{"formula": "Cs2H6TeO6Br2", "sg": "#14", "xc": "ML-r2SCAN with spin–orbit coupling", "spin splitting of the valence band [meV]": 0.00}
{"formula": "C2Li6N2O", "sg": "P212121", "xc": "ML-r2SCAN with spin–orbit coupling", "spin splitting of the valence band [meV]": 0.02}
{"formula": "Sr4SiN4", "sg": "#2", "xc": "ML-r2SCAN with spin–orbit coupling", "spin splitting of the valence band [meV]": 0.00}
{"formula": "Fr2ThZr2Ag2S8", "sg": "P1", "xc": "ML-r2SCAN with spin–orbit coupling", "spin splitting of the valence band [meV]": 0.70}